{"compound": "potassium cadmium trichloride(010)", "space_group": "Pnma", "method": "ML-r2SCAN+rVV10", "surface energy [J/m2]": 0.36}
{"compound": "V4AlC(001)", "space_group": "P4/mcc", "method": "ML-GGA-PBEsol", "surface energy [J/m2]": 2.74}
{"compound": "Mo3Sn2Si4", "space_group": "P4/nmm", "system": "(201) surface", "method": "ML-r²SCAN", "surface energy [J/m2]": 1.66}
{"compound": "Li12MgZn12Cu4Ge16(110)", "space_group": "I-43m", "method": "ML-GGA-PBEsol", "surface energy [J/m2]": 0.73}
{"compound": "MnFe3Ni6(100)", "space_group": "P21/m", "method": "ML-r²SCAN", "surface energy [J/m2]": 2.38}
{"compound": "V3Re6GeN4", "space_group": "Cm", "system": "(001) surface", "method": "ML-LDA", "surface energy [J/m2]": 1.71}
{"compound": "RaGeF6(210)", "space_group": "F-43m", "method": "ML-r²SCAN", "surface energy [J/m2]": 0.32}
{"compound": "CaGeMg(10-10)", "space_group": "P63mc", "method": "ML-r2SCAN+rVV10", "surface energy [J/m2]": 1.12}